Rough figures, taken from calculations and perturbed at random

Formula, Space group, Case, Functional, Remark, Result
zinc-blende Si0.5Ge0.5, #216, "B_Si-B_Ge pair, ordered alloy", approximate HSE, B_Si(-1) can rearrange into a lower defect, complex binding energy for Fermi energy at the conduction band edge (isolated defects minus complex) -0.52 eV
B3 aluminum arsenide, -, Si_Al-Si_Al pair, approximate HSE, -, complex binding energy for Si_Al^1+ + Si_Al^1+ ⇌ (Si_Al–Si_Al)^2+ (isolated defects minus complex) -0.54 eV
MgO, Fm-3m, Sc on Mg's site next to Sc on Mg's site, approximate HSE, -, complex binding energy for neutral defects (isolated defects minus complex) 0.93 eV
2H-MoS2, P63/mmc, P on S's site next to P on S's site, approximate HSE, P_S–P_S(0) has its parts in two layers, complex binding energy for neutral defects (isolated defects minus complex) 0.45 eV
α-alumina, -, Mg_Al-Mg_Al pair, approximate HSE, -, complex binding energy for Fermi energy at mid-gap (isolated defects minus complex) -0.57 eV
4H-silicon carbide, -, H_i-H_i pair, approximate HSE, -, complex binding energy for H_i^1- + H_i^1+ ⇌ (H_i–H_i)^0 (isolated defects minus complex) 1.8 eV
fluorite calcium fluoride, -, Y_Ca-Na_Ca pair, approximate HSE, the host may rearrange around Na_Ca–Y_Ca(-2); the host may rearrange around Y_Ca(-1), complex binding energy for Na_Ca^1- + Y_Ca^1- ⇌ (Na_Ca–Y_Ca)^2- (isolated defects minus complex) -0.25 eV
monoclinic hafnium oxide, #14, Mg_Hf-Ba_Hf pair, approximate HSE, -, complex binding energy for Fermi energy at the conduction band edge (isolated defects minus complex) -0.28 eV